Estimates from a network trained on simulations for known or invented materials

1. cubic CdSe(111)A grown on TaON(100): ML-r2SCAN+rVV10 with HSE06 band edges valence band offset E$_{v}$(CdSe) − E$_{v}$(TaON) 1.82 eV
2. ZnO(11$\bar{2}$0) grown on hexagonal CdTe(10$\bar{1}$0): ML-r2SCAN+rVV10 with HSE06 band edges valence band offset E$_{v}$(ZnO) − E$_{v}$(CdTe) -1.57 eV
3. KBr(100) grown on LaOF(100): ML-r2SCAN+rVV10 with HSE06 band edges valence band offset E$_{v}$(KBr) − E$_{v}$(LaOF) -0.18 eV
4. SrN$_{2}$O$_{6}$(110) grown on AlGaAs$_{2}$(100) [zincblende (110)]: ML-r2SCAN+rVV10 with HSE06 band edges valence band offset E$_{v}$(SrN$_{2}$O$_{6}$) − E$_{v}$(AlGaAs$_{2}$) -4.81 eV
5. KF(100) grown on tetragonal GeO$_{2}$(100): ML-r2SCAN+rVV10 with HSE06 band edges valence band offset E$_{v}$(KF) − E$_{v}$(GeO$_{2}$) 1.45 eV
6. AgCl(111) grown on rhombohedral Al$_{2}$O$_{3}$(11$\bar{2}$3): ML-r2SCAN+rVV10 with HSE06 band edges valence band offset E$_{v}$(AgCl) − E$_{v}$(Al$_{2}$O$_{3}$) 1.06 eV
7. Fm-3m KCl(110) on F-43m BeTe(100): ML-r2SCAN+rVV10 with HSE06 band edges valence band offset E$_{v}$(KCl) − E$_{v}$(BeTe) -4.23 eV
8. K$_{2}$HgO$_{2}$(001) grown on 4H SiC(11$\bar{2}$0): ML-r2SCAN+rVV10 with HSE06 band edges valence band offset E$_{v}$(K$_{2}$HgO$_{2}$) − E$_{v}$(SiC) -0.74 eV
9. Ta$_{3}$N$_{5}$(001) grown on InN(0001)A: ML-r2SCAN+rVV10 with HSE06 band edges valence band offset E$_{v}$(Ta$_{3}$N$_{5}$) − E$_{v}$(InN) 0.09 eV
10. SiGe(110) grown on MgGeP$_{2}$(001): ML-r2SCAN+rVV10 with HSE06 band edges valence band offset E$_{v}$(SiGe) − E$_{v}$(MgGeP$_{2}$) 0.82 eV
11. MgI$_{2}$(0001) grown on monoclinic BiVO$_{4}$(11$\bar{1}$): ML-r2SCAN+rVV10 with HSE06 band edges valence band offset E$_{v}$(MgI$_{2}$) − E$_{v}$(BiVO$_{4}$) -0.21 eV
12. ZnPdF$_{6}$(01$\bar{1}$2) grown on LiCl(100): ML-r2SCAN+rVV10 with HSE06 band edges valence band offset E$_{v}$(ZnPdF$_{6}$) − E$_{v}$(LiCl) -2.34 eV
13. film of rhombohedral RbLaS₂(0001) on rhombohedral alumina(01-12): ML-r2SCAN+rVV10 with HSE06 band edges valence band offset E$_{v}$(RbLaS$_{2}$) − E$_{v}$(Al$_{2}$O$_{3}$) 5.26 eV
14. R-3m Ba3Nb2O8(0001) on R-3c Al2O3(0001): ML-r2SCAN+rVV10 with HSE06 band edges valence band offset E$_{v}$(Ba$_{3}$Nb$_{2}$O$_{8}$) − E$_{v}$(Al$_{2}$O$_{3}$) -0.21 eV
15. P63/mmc InSe(0001) on Pnnm FeAs2(010): ML-r2SCAN+rVV10 with HSE06 band edges valence band offset E$_{v}$(InSe) − E$_{v}$(FeAs$_{2}$) 0.09 eV
16. ZrOS(100) grown on BiInO$_{3}$(100): ML-r2SCAN+rVV10 with HSE06 band edges valence band offset E$_{v}$(ZrOS) − E$_{v}$(BiInO$_{3}$) 0.55 eV